Rough figures, taken from calculations and perturbed at random

{"formula": "monoclinic HfO2", "case": "Ba on the Hf sublattice with one F atom in place of a host O atom as its nearest neighbour", "xc": "approximate HSE06", "remark": "the host may rearrange around Ba_Hf–F_O(+2); a lower state of Ba_Hf–F_O(+2) may be missing; the host may rearrange around Ba_Hf–F_O(+1)", "+2/+1 thermodynamic level (from VBM) [eV]": 0.41}